Surrogate-model predictions

formula; symmetry; case; method; remark; result
bixbyite In2O3; Ia-3; As on O's site next to Zn on In's site; surrogate HSE; shallow levels aren't counted; transition level below conduction band (+5/+4) 2.34 eV
4H-silicon carbide; P63mc; diffusion of silicon-site tin via silicon vacancies, q = +2; ML-HSE; -; migration barrier 6.22 eV
zinc-blende GaAs; F-43m; As on Ga's site next to interstitial Li; ML-predicted HSE; -; binding energy (positive if they attract) (Fermi level at mid-gap) 0.14 eV
aluminum (Al); -; diffusion of aluminum-site copper via aluminum vacancies; ML-r²SCAN; -; migration barrier 0.76 eV
diamond-cubic Ge; Fd-3m; Sb on Ge's site next to interstitial Na; surrogate HSE; -; binding energy (positive if they attract) (Sb_Ge(+1) + Na_i(+1) → Sb_Ge–Na_i(+2)) -0.29 eV
zinc oxide (ZnO); -; diffusion of zinc-site titanium via zinc vacancies, q = -2; ML-predicted r²SCAN; -; migration barrier 1.33 eV
magnesium oxide (MgO); -; complex of a titanium dopant on a magnesium site and a tin dopant on a magnesium site; ML-HSE; -; binding energy (positive if they attract) (Sn_Mg(0) + Ti_Mg(+1) → Sn_Mg–Ti_Mg(+1)) 0.39 eV
rutile tin dioxide; P42/mnm; complex of lithium in an interstitial position and a tin-site vacancy; surrogate HSE; shallow levels aren't counted; transition level above valence band (-2/-3) 1.78 eV
gold (Au); -; diffusion of gold-site lanthanum via gold vacancies; ML-predicted r²SCAN; -; migration barrier 1.52 eV
monoclinic zirconia; P21/c; complex of a tungsten dopant on a zirconium site and a gallium dopant on an oxygen site; ML-estimated HSE; shallow levels aren't counted; transition level above valence band (+1/0) 3.25 eV
zinc-blende SiGe; F-43m; B on Ge's site next to interstitial Li, an ordered alloy; surrogate HSE; -; binding energy (positive if they attract) (Fermi level at the conduction band's bottom) 0.3 eV
wurtzite GaN; P63mc; Br on N's site next to Sc on Ga's site; estimated HSE; shallow levels aren't counted; transition level above valence band (+2/0) 2.88 eV
quartz (silica); P3221; complex of vanadium in an interstitial position and a boron dopant on a silicon site; estimated HSE; -; binding energy (positive if they attract) (Fermi level at the valence band's top) 1.59 eV
tetragonal tin monoxide; -; complex of a tungsten dopant on a tin site and a gallium dopant on an oxygen site; ML-HSE; -; binding energy (positive if they attract) (Fermi level at the conduction band's bottom) 1.17 eV
aluminum nitride (AlN); -; complex of hydrogen in an interstitial position and an iron dopant on an aluminum site; ML-HSE; shallow levels aren't counted; transition level above valence band (-1/-2) 4.19 eV
monoclinic hafnium oxide; P21/c; complex of copper in an interstitial position and a tungsten dopant on a hafnium site; estimated HSE; shallow levels aren't counted; transition level above valence band (+2/+1) 3.24 eV
beta-gallium oxide; -; complex of chromium in an interstitial position and a silicon dopant on a gallium site; ML-estimated HSE; shallow levels aren't counted; transition level above valence band (+3/+2) 2.49 eV
LiTaO3; R3c; Si migration by the interstitial mechanism, rhombohedral, charge +4; ML-predicted r²SCAN; -; migration barrier 2.48 eV
ZnSe; F-43m; Fe migration by the interstitial mechanism, zinc-blende, charge +2; estimated r²SCAN; -; migration barrier 0.53 eV
corundum (alumina); -; complex of a tungsten dopant on an aluminum site and a tin dopant on an aluminum site; ML-HSE; -; binding energy (positive if they attract) (Fermi level at the conduction band's bottom) 0.2 eV
zinc-blende InP; F-43m; Ga on P's site next to Hf on In's site; ML-estimated HSE; shallow levels aren't counted; transition level above valence band (+1/0) 0.51 eV
zinc-blende ZnS; F-43m; Ga_i diffusion, q = +1; ML-predicted r²SCAN; -; migration barrier 0.97 eV
tungstenite (tungsten disulfide); P63/mmc; complex of an antimony dopant on a tungsten site and a gallium dopant on a tungsten site; surrogate HSE; -; binding energy (positive if they attract) (Fermi level at mid-gap) -0.62 eV
HfZrO4; Pc; Ti on Hf's site next to interstitial Co, an ordered alloy; ML-estimated HSE; -; binding energy (positive if they attract) (Ti_Hf(0) + Co_i(+4) → Ti_Hf–Co_i(+4)) 0.55 eV
rutile germanium dioxide; P42/mnm; H_i diffusion, q = -1; ML-predicted r²SCAN; -; migration barrier 0.8 eV
diamond cubic Si; Fd-3m; Ag on Si's site next to S on Si's site; ML-predicted HSE; -; binding energy (positive if they attract) (between neutral defects) 2.43 eV
zinc-blende boron nitride; -; complex of a silicon dopant on a boron site and a carbon dopant on a nitrogen site; ML-HSE; -; binding energy (positive if they attract) (C_N(0) + Si_B(+1) → C_N–Si_B(+1)) 0.27 eV
fluorite ceria; -; complex of hydrogen in an interstitial position and a gallium dopant on an oxygen site; estimated HSE; -; binding energy (positive if they attract) (Ga_O(0) + H_i(+1) → Ga_O–H_i(+1)) 0.73 eV
cadmium telluride (CdTe); -; diffusion of cadmium-site germanium via cadmium vacancies, q = 0; ML-predicted r²SCAN; -; migration barrier 1.8 eV
rutile titanium dioxide; -; complex of a tantalum dopant on a titanium site and a fluorine dopant on an oxygen site; estimated HSE; -; binding energy (positive if they attract) (between neutral defects) -0.04 eV
beta-silicon nitride; P63/m; complex of vanadium in an interstitial position and a silver dopant on a silicon site; estimated HSE; -; binding energy (positive if they attract) (Ag_Si(-2) + vanadium_i(+1) → Ag_Si–vanadium_i(-1)) 3.23 eV
rhombohedral yttrium oxyfluoride; R-3m; diffusion of yttrium-site niobium via yttrium vacancies, q = -2; ML-r²SCAN; -; migration barrier 3.33 eV